Provenance: each value below was estimated by a machine-learned model emulating the named method, and none was calculated or measured. Some random noise has been added.

The estimated HSE06 data give the neutral binding energy (referenced to the two isolated neutral defects, positive if pairing is favoured) for CeO2 with Se substituting for O sitting right next to Co occupying one Ce site as 3.0 eV.
Q: What is the estimated HSE06 neutral complex binding energy for the nearest-neighbour pair of substitutional Mg on the Si site and a single Pd atom replacing Si in SiGe (F-43m)? A: about 0.0 eV.
Estimated HSE06 pairing energy (isolated neutral defects minus neutral pair, positive if bound) for one B atom in place of a host W atom as a nearest neighbour of Br occupying one S site in bulk 2H-WS2: 1.8 eV.
The pair binding strength (energy by which the neutral pair lies below its separate neutral constituents) obtained with estimated HSE06 for the nearest-neighbour configuration of the V_O defect and an interstitial F atom in La2O3 (P-3m1) is 5.93 eV.
The table lists the estimated r2SCAN bulk-to-interface transfer energy (dopant energy at the best interface site minus that in the semiconductor) for substitutional P at an interface site in the Cr3Ge/Ge(111) stack (remark: an idealized interface) as -2.7 eV.
The pair stabilization energy (energy saved by combining two neutral defects into a neutral complex) obtained with estimated HSE06 for a defect pair in silicon with Mg on a host lattice site next to substitutional Mg is 1.6 eV.
